Approximate values from a learned model for real and hypothetical materials (not calculations):

| Crystal | Symmetry | Case | Functional | Remark | Result |
|---|---|---|---|---|---|
| monoclinic C6H4W4O3Zn | P2_1/c | N substituting for O (N_O) | ML-DD-RSH-CAM | further charges may be stable | ε(0/-1) − E_v 0.81 eV |
| Bi2MgS4 | R-3m | - | ML-r²SCAN and r²SCAN+rVV10 | - | static dielectric constant 40.7 |
| film of B1 KF(100) on quartz-type AlAsO4(10-10) | - | - | ML-r²SCAN+rVV10 with HSE06 band edges | - | valence band offset (KF relative to AlAsO4) 0.65 eV |
| film of hexagonal MoS2(0001) on Ca2GeO4(101) (Pbam), lattice match 2 | - | - | ML-r²SCAN+rVV10 with HSE06 band edges | - | valence band offset (MoS2 relative to Ca2GeO4) 0.68 eV |
| β-Ga2O3/β-Al1.5Ga0.5O3 heterostructure (substrate: β-Al0.75Ga1.25O3(−201)) | - | - | an ML model of a dielectric-dependent hybrid + SOC | this method failed a lab check | conduction band offset (β-Al1.5Ga0.5O3 relative to β-Ga2O3) 1.26 eV |
| tetragonal NiRhGe | P4/nmm | - | ML-r²SCAN | - | formation energy from the elements -0.37 eV/atom |
| film of orthorhombic FeSi2(010) on β-BaCu4S3(010) | - | - | ML-r²SCAN+rVV10 with HSE06 band edges | - | valence band offset (FeSi2 relative to BaCu4S3) 0.07 eV |
| PbBe3Ga2O7 | P63mc | neutral O vacancy, O-rich | ML-r²SCAN | - | E_form 5.25 eV |